Estimates, from a fitted model

For each compound: ML-estimated formation enthalpy [eV atom⁻¹]; ML-estimated Debye temperature [K]; ML-estimated highest phonon frequency [cm-1]; ML-estimated shear modulus [gigapascals]; ML-estimated average volume per atom [Å³]
Cl2O5, -0.03, 210, 1194, 7.2, 15.87
Be2In2Te5, -0.41, 200, 493, 19, 28.6
CsYH4, -0.50, 240, 1342, 14, 18.48
SrCo2Ge, -0.30, 280, 293, 38, 19.23
Sr3F2, -2.41, 220, 210, 14, 28.0
Ir3S8, -0.47, 380, 486, 80, 16.47
S2Mo3 [Cmcm, orthorhombic], -0.49, 350, 441, 68, 15.88
Pr2C2Se, -1.09, 300, 1088, 46, 19.89
Fe0.48Cr1.52O3, -2.21, 630, 704, 90, 9.90
Al2Si3O9, -3.24, 570, 1131, 43, 12.84
CoRh3, 0.01, 450, 235, 120, 13.24
La2Sn2S7, -1.45, 290, 349, 31, 23.0
Mg4B, -0.06, 470, 563, 31, 18.77
CdPd8, -0.13, 270, 210, 49, 15.19
SnCl4, -1.07, 130, 402, 4.6, 31.7
Cs3Tl13Ge2Se12, -0.55, 110, 242, 7.3, 32.5